Properties predicted by machine learning for real and hypothetical materials (not first-principles results).

| compound | symmetry | case | method | remark | result |
|---|---|---|---|---|---|
| ZrPtIn | P$\bar{6}$2c | - | ML-r²SCAN | - | least unscreened plasma energy over polarisations 0.95 eV |
| TmCoSb | Pnma | - | ML-r²SCAN | - | elastic constant (C44) 64.5 GPa |
| Ta$_3$Mo$_{12}$Ir$_3$Ru$_5$W$_9$ | P6$_3$/mmc | - | ML-r²SCAN | - | formation energy with spin-orbit coupling -0.16 eV/atom |
| Ba2ZnAu3 | Fmmm | - | ML-r²SCAN | - | highest plasma frequency 4.52 eV |
| Sr$_3$NiCu$_2$Al$_6$ | R$\bar{3}$m | - | ML-r²SCAN | - | resistivity times mean free path 17.4 ×10⁻¹⁶ Ω m² |
| Sm$_2$Ni$_2$In | Cmmm | - | ML-r²SCAN | 4f moments left out | spin polarisation of current 2 % |
| La$_6$RhNi$_2$N | R3 | - | ML-r²SCAN | - | interband ε2 (5 eV) 5.82 |
| K$_2$HgPo | Fm$\bar{3}$m | - | ML-r²SCAN+rVV10 | - | estimated least direct gap 1.92 eV |
| Ca$_3$Ag$_3$Sb$_2$P | P$\bar{6}$2m | - | ML-r²SCAN | - | cohesive energy with spin-orbit coupling 3.39 eV/atom |
| ZrNiAuAl | F$\bar{4}$3m | - | ML-r²SCAN | - | estimated band gap with spin-orbit coupling 0.00 eV |
| LiAuICl | Cc | - | ML-HSEsol, of the electrons alone, at long wavelengths | - | refractive index 1.90 |
| CaMgNi(SbO$_4$)$_2$ | P$\bar{1}$ | at 300 kelvin | ML-r²SCAN+U | - | median speed (heat carriers) 3.28 km/s |
| NaTaSeO | P6$_3$mc | - | ML-r²SCAN with spin–orbit coupling | - | r2SCAN gap with the coupling 1.08 eV |
| La$_{14}$V$_8$Ag$_{28}$B$_7$Pd$_{14}$W | I4/mmm | - | ML-r²SCAN | - | density 8.59 g/cm³ |
| Sc$_3$Au$_2$In | P$\bar{3}$m1 | - | ML-r²SCAN | - | bulk over shear modulus 3.11 |
| Nb$_6$SbCo$_5$ | Cmmm | - | ML-r²SCAN | - | density 8.93 g/cm³ |